We used a machine-learned model to estimate what the named method would give for every value below; these are not calculations or measurements. Some random noise has been added.

Turning to substitutional selenium at the plane of contact between VGe2 and Si(110) (remark: an idealized interface), the ML-estimated DFT-r2SCAN interfacial segregation energy amounts to -2.87 eV.
For indium on the Si sublattice at an interface site in the AuSn/Si(100) stack (remark: an idealized interface), the bulk-to-interface transfer energy (dopant energy at the best interface site minus that in the semiconductor) expected from ML-estimated DFT-r2SCAN is -1.5 eV.
If you need the minimum segregation energy (interface minus semiconductor interior, at the most favourable site) for beryllium occupying one Ge site in the interfacial region of NbIr3/Ge(110) (remark: an idealized interface), ML-estimated DFT-r2SCAN gives -1.3 eV.
The ML-estimated DFT-r2SCAN functional places the interfacial dopant segregation energy for one palladium atom in an interstitial position at the plane of contact between Mo2N and Ge(100) (remark: an idealized interface) at -1.1 eV.
The segregation energy per atom (most stable interface position minus a position inside the semiconductor) obtained with ML-estimated DFT-r2SCAN for one hydrogen atom in an interstitial position sitting between the Be5Au (relaxed from COD 1510596) film and the Si(100) surface (remark: an idealized interface) is -1.0 eV.
The ML-estimated DFT-r2SCAN result for the segregation energy of substitutional boron on the Si site placed at the Ni2In3-on-Si(100) interface (remark: an idealized interface) is -0.2 eV.
